Neural-network predictions for known or invented materials.

| compound | symmetry | system | functional | remark | result |
|---|---|---|---|---|---|
| HfTl₂CrCoF₁₂ | P1̄ | - | ML-r2SCAN+U | - | effective mass (holes) 18.8 m0 |
| La₃Si₂O₈Br | C2/c | (101̄) surface plane, from the bulk band edges | ML-r2SCAN | - | ionization potential 6.83 eV |
| In₀.₀₆₂₅Ga₀.₉₃₇₅As₀.₆₈₇₅P₀.₃₁₂₅/In₀.₅Al₀.₂₅Ga₀.₂₅P, coherently strained to (110)-oriented GaAs₀.₈₇₅Sb₀.₁₂₅ | - | - | ML-HSE06 + SOC | this method failed a lab check | conduction band offset Ec(second layer) − Ec(first layer) 0.35 eV |
| PrBeB₆ | Imma | - | ML-r2SCAN+rVV10 | - | B0 178 GPa |
| Mn₃AgN | Pm3̄m | - | ML-r2SCAN | - | B0 131 GPa |
| CdGeAs₂ | I4̄2d | Cdᵢ diffusion, ion charge: 2, path: the easiest | ML-HSE06 on a learned potential's paths | - | migration barrier 0.36 eV |
| Li₅BSe₄ | P2₁/m | - | ML-HSE06 | - | electronic dielectric constant 4.42 |
| monolayer WS₂/HfTe₂ | - | - | ML-r2SCAN+rVV10 with HSE06 band edges | this method failed a lab check | electron Schottky barrier 1.06 eV |
| GeAsSe(001)/trigonal GeO₂(101̄0) interface, lattice match 4 | - | - | ML-r2SCAN+rVV10 | this method failed a lab check | ideal work of separation (W_sep) 0.58 J m-2 |
| SrIr₂Ga | R3̄m | - | ML-r2SCAN | - | predicted VBM–CBM gap 0.00 eV |
| Se-As-Sb glass (30 at.% As and 20 at.% Sb, balance Se) | - | - | ML-HSE06 | a learned potential made the glass | predicted band gap excluding tail states 1.91 eV |
| ScCoRu | P4₁22 | - | ML-r2SCAN | - | predicted VBM–CBM gap 0.00 eV |
| TaCu/amorphous Al₂O₃ gate stack | - | - | ML-r2SCAN | a learned potential made the glass | unrelaxed work of adhesion 1.59 J m-2 |
| LaPdIn | P6̄2m | - | ML-r2SCAN | without LO-TO splitting | highest Γ-point phonon frequency 155 cm^-1 |
| Mg2Ti7Co3Mo3Ir7 | I4mm | - | ML-r2SCAN | - | heat of formation -0.61 eV atom⁻¹ |
| ZrTe₅(010)/orthorhombic Bi₂Se₃(100) interface | - | - | ML-r2SCAN+rVV10 | this method failed a lab check | ideal work of separation (W_sep) 0.24 J m-2 |
| ordered Ga₀.₅Al₀.₅As₀.₅P₀.₅ | R3m | - | ML-r2SCAN+rVV10 | - | predicted VBM–CBM gap 1.62 eV |
| Rb₄Au₆S₁₃ | C2/c | - | ML-r2SCAN | - | effective mass (holes) 4.4 m0 |
| ordered Ba₀.₅Sr₀.₅AgP | P3̄m1 | - | ML-r2SCAN+rVV10 | - | effective mass (holes) 0.196 m0 |
| SrAlNbO₅ | P1̄ | (011̄) surface plane | ML-r2SCAN | - | ionization potential 6.36 eV |
| amorphous Fe45Pb26P18Co11 | - | - | ML-r2SCAN | a learned potential made the glass; the modulus is about 15% above a fully relaxed glass's | modulus of elasticity in tension 67 GPa |
| monolayer GaSe on PdBi2 | - | - | ML-r2SCAN+rVV10 | - | rigid work of separation 0.27 J m-2 |
| 4H-SiC–amorphous Pr₀.₅Zr₀.₅O₀.₇N₀.₇ interface | - | - | ML-r2SCAN with hybrid band edges | a learned potential made the glass; this method failed a lab check; 4f levels left out | conduction-band offset ΔEc (insulator minus the semiconductor) -0.39 eV |
| amorphous Ti72Pb28 oxide | - | - | ML-r2SCAN | a learned potential made the glass | static dielectric constant 30.3 |
| Si₀.₆₁Y₀.₃La₀.₀₉O₁.₈ glass | - | - | an ML model of a learned potential | - | dens. 3.56 g/cc |
| Zn/amorphous SiO₂ gate stack | - | - | ML-r2SCAN | a learned potential made the glass; this method failed a lab check | metal gate effective work function 4.08 eV |
| TlPbCuAs₂Se₅ | P1̄ | - | ML-r2SCAN+rVV10 | - | shear modulus μ 12.1 GPa |
| W5ReSi | P4/nmm | - | ML-r2SCAN | - | shear modulus μ 162 GPa |
| CeAg4Si2 | F-43m | (100) surface | ML-r2SCAN | - | vacuum work function 3.94 eV |
| ScAlO3 | Pnma | (100) surface | an ML model of the study of adsorption in HSE06+D4 (starting from r2SCAN's structures) | - | HSE06-D4 Ead of F 0.46 eV |
| amorphous La75As25 oxide | - | - | ML-r2SCAN | a learned potential made the glass | static dielectric constant 20.8 |
| SrAgTe2 | I4/mmm | - | ML-r2SCAN+rVV10 | - | B0 42.0 GPa |